A fitted model's guesses

melt-quenched amorphous Hf<sub>0.39</sub>Sc<sub>0.39</sub>Zr<sub>0.22</sub>O<sub>x</sub> was studied in ML-r2SCAN+rVV10 (remark: a learned potential made the glass), where its average coordination number of the cations equals 6.27.

Within ML-r2SCAN+rVV10, amorphous Ni63Ga30Ti7 oxide (remark: a learned potential made the glass) is found to have an average coordination number of the cations of 4.70.

melt-quenched amorphous TeGeTiO<sub>x</sub> (Te:Ge:Ti = 64:30:6) was studied in ML-r2SCAN+rVV10 (remark: a learned potential made the glass), where its average coordination number of the cations equals 4.22.

Within ML-r2SCAN+rVV10, melt-quenched amorphous Ta<sub>0.45</sub>Hf<sub>0.31</sub>Zr<sub>0.15</sub>Al<sub>0.09</sub>O<sub>x</sub> (remark: a learned potential made the glass) is found to have an average coordination number of the cations of 5.96.

Within ML-r2SCAN+rVV10, melt-quenched amorphous hafnium zirconium oxynitride (Hf<sub>0.92</sub>Zr<sub>0.08</sub>O<sub>0.138</sub>N<sub>1.241</sub>) (remark: a learned potential made the glass) is found to have an average coordination number of the cations of 5.60.

Within ML-r2SCAN+rVV10, melt-quenched amorphous P<sub>0.57</sub>Mg<sub>0.23</sub>Al<sub>0.2</sub>O<sub>x</sub> (remark: a learned potential made the glass) is found to have an average coordination number of the cations of 4.28.

melt-quenched amorphous silicon aluminum oxynitride (Si<sub>0.66</sub>Al<sub>0.34</sub>O<sub>0.579</sub>N<sub>0.834</sub>) was studied in ML-r2SCAN+rVV10 (remark: a learned potential made the glass), where its average coordination number of the cations equals 4.09.

Within ML-r2SCAN+rVV10, melt-quenched amorphous Si<sub>0.84</sub>Y<sub>0.11</sub>B<sub>0.05</sub>O<sub>x</sub> (remark: a learned potential made the glass) is found to have an average coordination number of the cations of 4.13.